# Properties predicted by machine learning for real and hypothetical materials (not first-principles results)

With ML-HSE06, we obtain for BaRhIrS4 in #74 a predicted electronic band gap of 1.83 eV. With ML-r2SCAN, we obtain for LaAgZn3 in #63 an ωp of 4.11 eV. Calculations on melt-quenched amorphous SiO2–La2O3 (88.3 mol% SiO2, 11.7 mol% La2O3) with ML-r2SCAN+rVV10 (remark: a learned potential made the glass) yield a ρ of 3.23 g/cm³. With ML-r2SCAN+rVV10, we obtain for melt-quenched amorphous Ga2O3–ZnO (41.8 mol% Ga2O3, 58.2 mol% ZnO) (remark: a learned potential made the glass) a ρ of 5.28 g/cm³. With ML-r2SCAN+rVV10, we obtain for bilayer AuAgCl4 (remark: this method failed a lab check) a W_sep of 0.233 J/m^2. Calculations on La3Sc2Fe10Ge8 in #147 with ML-PBEsol yield a modulus of elasticity in shear of 58 GPa. Calculations on Cl_S in RbSbS in #29 (at the defect's most favorable μ limit) with ML-r2SCAN+rVV10 with HSE06 band edges (remark: further charges may be stable) yield a formation energy with the Fermi level at midgap of 1.18 eV. With ML-r2SCAN, we obtain for the Lu3Os4Sn13(10-1) surface in #1 a surface energy γ of 1.00 J/m^2. With ML-r2SCAN, we obtain for largely disordered LaNb on amorphous ZrO2 (remark: a learned potential made the glass; this method failed a lab check) an effective workfunction Φ_eff of 3.51 eV. With ML-r2SCAN, we obtain for the ZnGeAs2(101) surface in #122 (from the bulk band edges) an ionisation energy of 4.59 eV. Calculations on Mg8Hg3MoS12 in P1 with ML-r2SCAN yield a static dielectric constant of 9.9. With ML-r2SCAN, we obtain for melt-quenched amorphous SrO–SiO2–TiO2 (51 mol% SrO, 43 mol% SiO2, 6 mol% TiO2) (remark: a learned potential made the glass) a predicted gap with tail states of 3.77 eV. Calculations on Si_Se in Sn2O4Se in #4 with ML-HSE06 (remark: further charges may be stable) yield a (+/0) thermodynamic transition level above the valence band edge of 0.88 eV. With ML-r2SCAN+rVV10, we obtain for bilayer AsTe2 (remark: this method failed a lab check) a W_sep of 0.365 J/m^2. With ML-r2SCAN+rVV10, we obtain for K2SrZn2S4 in #137 an electron effective mass m* of 0.32 m_e. Calculations on melt-quenched amorphous Ge22Si5Te48Se25 (at.%) with ML-r2SCAN+D3 (remark: a learned potential made the glass) yield an energy of formation per atom of -0.04 eV atom⁻¹. Calculations on bilayer MnBi2Se4 with ML-r2SCAN+rVV10 (remark: this method failed a lab check) yield a W_sep of 0.296 J/m^2. Calculations on Mn2SbO2 in #139 with ML-r2SCAN yield a modulus of elasticity in shear of 27.8 GPa. Calculations on Nd_Cd in MgCd2S3 in #44 with ML-HSE06 (remark: further charges may be stable; 4f levels left out) yield a (+/0) thermodynamic transition level above the valence band edge of 2.78 eV. Calculations on Li_Zn in Zn3InGaO6 in #160 with ML-r2SCAN with HSE06 band edges (remark: further charges may be stable) yield a (0/−) thermodynamic transition level above the valence band edge of 0.63 eV. Calculations on EuCu3Ge12 in Cccm with ML-r2SCAN yield an ωp of 3.06 eV. With ML-G0W0 with spin-orbit coupling, we obtain for Ca3SnGe3Se11S2 in #57 a predicted electronic band gap of 2.19 eV. With ML-r2SCAN+rVV10, we obtain for the (010) surface of NaTbZnTe3 in Cmcm (remark: 4f levels left out) an ionisation energy of 4.13 eV. Calculations on Rh_i in AlRhO3 in #148 with ML-r2SCAN with HSE06 band edges (remark: further charges may be stable) yield a (+/0) thermodynamic transition level above the valence band edge of 2.17 eV. With ML-r2SCAN with HSE06 band edges, we obtain for Ni on Zr's site in La2Zr2O7 in Fd-3m (in the growth that favours it most) (remark: further charges may be stable) a formation energy with the Fermi level at midgap of 0.55 eV. Calculations on AlSi2SnNO9 in #148 with ML-r2SCAN+rVV10 yield an electron effective mass m* of 7.8 m_e. With ML-r2SCAN+U, we obtain for Mg6MnVO8 in #123 (absolute temperature 300 K) a lattice thermal conductivity κl in the absence of isotopic disorder of 28.5 W/m·K. With ML-r2SCAN, we obtain for Sc and Zr on each other's sites in Zr2Sc3 in Fdd2 (charge: 0) a swap energy ΔE_swap for two nearby atoms of 0.19 eV. With ML-r2SCAN+rVV10, we obtain for SrSnS2 in Pmn21 an effective mass of holes of 0.291 m_e. With ML-r2SCAN+rVV10 with HSE06 band edges, we obtain for a film of hexagonal Co(0001) on trigonal BaMg2As2(10-11) (remark: this method failed a lab check) a ΦBn of 0.29 eV. With ML-r2SCAN, we obtain for La4ZnSc3 in #123 an ωp of 2.90 eV. With ML-r2SCAN+rVV10, we obtain for melt-quenched amorphous Hf0.46Y0.32Al0.22O0.64N0.72 (remark: a learned potential made the glass) a ρ of 7.12 g/cm³.